ML-r2SCAN meta-GGA gives a neutral Te vacancy defect (VTe) in cubic ordered CdTe₀.₂₅S₀.₇₅ [P4̄3m, no. 215] (Te-rich) an E_form of 2.43 eV.